Machine-learning estimates, not calculations

When C on O's site next to Sc on Ga's site in β-Ga2O3 in C2/m is calculated with ML-estimated HSE (remark: shallow levels aren't counted), the triple donor level (+3/+2) above E$_{v}$ is 2.23 eV.